# Output of a DFT surrogate for materials that may not exist

A dilute Co solute in Ir (Fm-3m) was studied in ML-r2SCAN, where its heat of solution from its element equals 0.1 eV.

Within ML-r2SCAN with HSE06 band edges, interstitial P in CdGeP2 (I-42d) (remark: further charges may be stable) is found to have a transition level above valence band (0/-1) of 1.1 eV.

a hexagonal ZnS (0001)A [4H polytype]/hexagonal ZnS (10-10) [4H polytype] junction was studied in ML-r2SCAN+rVV10 (remark: this method failed a lab check), where its work of separation equals 0.9 J/m².

the CuTaO3Cl(001) surface (P-1, no. 2) (from the bulk band edges) was studied in ML-HSE06, where its ionization potential equals 8.6 eV.

Within ML-r2SCAN+rVV10, GdCuHg6Cd8Se8S8 (Cm, no. 8) is found to have a bulk modulus of 56 GPa.

PuTiIn4Cl8 (P-421m) was studied in ML-HSE06, where its predicted band gap equals 1.5 eV.

Within ML-r2SCAN with HSE06 band edges, an As substitutional on Se (AsSe) in CuAl3P2Se2 (P-4m2, no. 115) (remark: further charges may be stable) is found to have a transition level above valence band (0/-1) of 0.9 eV.

the Au2GeSb(111) surface (Pmmn, no. 59) was studied in ML-r2SCAN, where its surface energy equals 0.5 J/m².

Within ML-r2SCAN+rVV10, Na3Mg2NpSe6 (C2/m, no. 12) is found to have a mean electron mass of 5 electron masses.

Within ML-HSE06, Na on Ca's site in Sr2CaP2 (Ibam) (remark: further charges may be stable) is found to have a transition level above valence band (0/-1) of 0.1 eV.

Within ML-r2SCAN+rVV10, the La4Se5S(001) surface (C2/m, no. 12) is found to have an ionization potential of 6.0 eV.

a film of HfNi2Si2 on GaP (110) was studied in ML-r2SCAN, where its interface energy equals 1.1 J/m².

a film of ErSb on Si (001), with interfacial Be was studied in ML-r2SCAN with HSE06 band edges (remark: this method failed a lab check; 4f levels left out), where its electron barrier equals 0.4 eV.

Within ML-r2SCAN+rVV10 on a learned potential's paths, Ge vacancy diffusion in Ge4TeS3 (P-1, no. 2) (ion charge: 2, path: the easiest) is found to have a migration barrier of 0.8 eV.

a film of HfGa3 on AlGaN2 (10-10) was studied in ML-r2SCAN with HSE06 band edges (remark: this method failed a lab check), where its electron barrier equals 1.3 eV.

the ThPd2Ge2(103) surface (I4/mmm, no. 139) was studied in ML-r2SCAN, where its adsorption energy of H by r2SCAN equals -0.1 eV.

Within ML-r2SCAN with hybrid band edges, amorphous Nb0.6Hf0.4O1.67N0.42 on SiGe3 (remark: a learned potential made the glass; this method failed a lab check) is found to have an electron barrier of 0.6 eV.

a PtSi3 gate on a-ZrO2 was studied in ML-r2SCAN (remark: a learned potential made the glass; this method failed a lab check), where its effective work function equals 3.9 eV.

Within ML-HSE06, on the structure from r2SCAN, Ge2Te3 (R-3, no. 148) is found to have an electronic permittivity in HSE06 of 9.

TlAgMg2F6 (Fm-3m, no. 225) was studied in ML-r2SCAN, where its mean electron mass equals 0.7 electron masses.

amorphous Ta76Ti13Nb11 oxide was studied in ML-r2SCAN with HSE06's shift (remark: a learned potential made the glass; this method failed a lab check), where its predicted Tauc gap equals 4.4 eV.

Within ML-r2SCAN+rVV10, Ge4Te3S (R3m) (remark: without LO-TO splitting) is found to have a top optical phonon of 222 cm⁻¹.

Within ML-r2SCAN with HSE06 band edges, P on S's site in CaS (Fm-3m) (remark: further charges may be stable) is found to have a transition level above valence band (+1/0) of 0.5 eV.

the Ba3CoZr2O9(010) surface (Cmcm, no. 63) (from the bulk band edges) was studied in ML-r2SCAN+U, where its ionization potential equals 4.4 eV.

Ba5Zn2Y (I4/mcm, no. 140) was studied in ML-r2SCAN, where its predicted band gap equals 0.0 eV.

Rb2TaI2Br4 (Fmmm, no. 69) was studied in ML-HSE06, where its predicted band gap equals 1.2 eV.

Within ML-r2SCAN, VRhGa2 (R-3m) is found to have a plasma frequency of 3.4 eV.

the Mn3Sn(010) surface (Pmmn, no. 59) was studied in ML-RPBE, where its adsorption energy of H by RPBE equals -0.5 eV.

an IrO2 (110) contact to 1L-h-BN was studied in ML-r2SCAN+rVV10, where its unrelaxed work of separation equals 0.7 J/m².

the CaLa5Pt6(011) surface (Immm, no. 71) was studied in ML-r2SCAN, where its adsorption energy of OH by r2SCAN equals -1.9 eV.

Within ML-r2SCAN, Y6AsP3S2 (C2/m) is found to have an energy of formation of -2.1 eV per atom.

Within ML-r2SCANh, BaAlO2(O2) (P42/nmc) is found to have a static permittivity of 10.